Rough figures, taken from calculations and perturbed at random.

Applied to a vertical WSeTe/Mo₀.₅W₀.₅Se₂ heterostructure of monolayers (remark: this method failed a lab check: barrier for holes), approximate r2SCAN+rVV10 with HSE06 band edges gives the hole barrier from the lower sheet into the upper as -0.57 eV.
We consider a vertical GaS/WSeTe heterostructure of monolayers (remark: this method failed a lab check: barrier for holes), for which the approximate r2SCAN+rVV10 with HSE06 band edges hole barrier from the lower sheet into the upper is 1.98 eV.
In approximate r2SCAN+rVV10 with HSE06 band edges, the hole barrier from the lower sheet into the upper associated with a vertical PdSe₂/WSeS heterostructure of monolayers (remark: this method failed a lab check: barrier for holes) is 0.29 eV.
Entry for BiOCl on HfSe3 (remark: this method failed a lab check: barrier for holes): approximate r2SCAN+rVV10 with HSE06 band edges hole barrier from the lower sheet into the upper = about 2.08 eV.
Entry for a vertical BiBrTe/BiTeBr heterostructure of monolayers (remark: this method failed a lab check: barrier for holes): approximate r2SCAN+rVV10 with HSE06 band edges hole barrier from the lower sheet into the upper = about -0.8 eV.
Applied to ScOBr on BN (remark: this method failed a lab check: barrier for holes), approximate r2SCAN+rVV10 with HSE06 band edges gives the hole barrier from the lower sheet into the upper as 1.48 eV.
Approximate r2SCAN+rVV10 with HSE06 band edges puts the hole barrier from the lower sheet into the upper for a vertical ZrSeS/PtSeTe heterostructure of monolayers (remark: unreliable, as it has next to no gap; this method failed a lab check: barrier for holes) at 1.08 eV.
The approximate r2SCAN+rVV10 with HSE06 band edges hole barrier from the lower sheet into the upper for a vertical GaTe/Bi₂Te₃ heterostructure of monolayers (remark: this method failed a lab check: barrier for holes) is about 0.52 eV.
